- cubic TiN(100) grown on monoclinic HfO2(10-1): ML-r2SCAN+rVV10 (remark: this method failed a lab check) work of separation (WoS) 1.39 J m⁻²
- Pm-3m FeCo(110) on I-4 Ni3P(110), fit 2: ML-r2SCAN+rVV10 (remark: this method failed a lab check) work of separation (WoS) 3.57 J m⁻²
- cubic Ag(111) grown on rhombohedral CaSnO3(10-14): ML-r2SCAN+rVV10 (remark: this method failed a lab check) work of separation (WoS) 0.98 J m⁻²
- hexagonal BN(0001) grown on cubic LiGa(111): ML-r2SCAN+rVV10 (remark: this method failed a lab check) work of separation (WoS) 0.35 J m⁻²
- hexagonal Hf5Si3(10-11) grown on cubic Cu(111), lattice match 2: ML-r2SCAN+rVV10 (remark: this method failed a lab check) work of separation (WoS) 3.31 J m⁻²
- hexagonal Mg(10-10) grown on cubic Li2O(111): ML-r2SCAN+rVV10 (remark: this method failed a lab check) work of separation (WoS) 0.40 J m⁻²
- tetragonal ZnGa2S4(100) grown on orthorhombic AlGaN2(010) [wurtzite (10-10)], lattice match 3: ML-r2SCAN+rVV10 (remark: this method failed a lab check) work of separation (WoS) 0.75 J m⁻²
- rhombohedral Y2C(0001) grown on cubic CsF(100): ML-r2SCAN+rVV10 (remark: this method failed a lab check) work of separation (WoS) 0.60 J m⁻²
- cubic Al(110) grown on tetragonal CdGeAs2(110): ML-r2SCAN+rVV10 (remark: this method failed a lab check) work of separation (WoS) 1.16 J m⁻²
- Pm-3m HfRu(110) on Pnma LaGaO3(100): ML-r2SCAN+rVV10 (remark: this method failed a lab check) work of separation (WoS) 2.74 J m⁻²
- TaN(10-10) (P-6m2) grown on rhombohedral CdCN2(11-20): ML-r2SCAN+rVV10 (remark: this method failed a lab check) work of separation (WoS) 0.82 J m⁻²
- orthorhombic YGe(001) grown on cubic AlAs(110): ML-r2SCAN+rVV10 (remark: this method failed a lab check) work of separation (WoS) 1.27 J m⁻²
- cubic Al(100) grown on cubic KMgH3(110): ML-r2SCAN+rVV10 (remark: this method failed a lab check) work of separation (WoS) 0.91 J m⁻²
- tetragonal PbClF(001) grown on SiC(100) (F-43m), lattice match 2: ML-r2SCAN+rVV10 (remark: this method failed a lab check) work of separation (WoS) 1.54 J m⁻²
- Pm-3m NiAl(110) on Pm-3m YZn(110): ML-r2SCAN+rVV10 (remark: this method failed a lab check) work of separation (WoS) 2.81 J m⁻²
- cubic MgO(100) grown on hexagonal Er(0001): ML-r2SCAN+rVV10 (remark: this method failed a lab check) work of separation (WoS) 1.30 J m⁻²